Crystal  Method  Remark  Result
melt-quenched amorphous La16.8Al10.8Sr10.3Ba5.2O56.9  ML-r²SCAN+rVV10  a learned potential made the glass  E 68 GPa
TiO2 (110) [P4_2/mnm]/InP (110) heterointerface  ML-r²SCAN+rVV10 with HSE06 band edges  -  valence band offset of TiO2 with respect to InP -2.17 eV
Nb4N5 on ZnS(001)  ML-r²SCAN with HSE06 band edges  this method failed a lab check  electron barrier height 1.26 eV
Cu host with Cd solute at T = 650 K  ML-r²SCAN  -  grain boundary segregation free energy -0.50 eV